Cs2AcAgP2 in I-4, neutral Ag vacancy, Ag-rich
functional: ML-r2SCAN+rVV10
formation enthalpy: 0.76 eV

H2ZnTiO4 in Pc, monoclinic, neutral H vacancy (V_H), H-rich growth conditions
functional: ML-r²SCAN
formation enthalpy: 2.88 eV

Mg3Al2C in P4_132, cubic, neutral C vacancy (V_C), C-rich growth conditions
functional: ML-r²SCAN
formation enthalpy: 0.84 eV

LiSc3S4 in Pm-3m, cubic, neutral Li vacancy (V_Li), Li-rich growth conditions
functional: ML-r²SCAN
formation enthalpy: 0.98 eV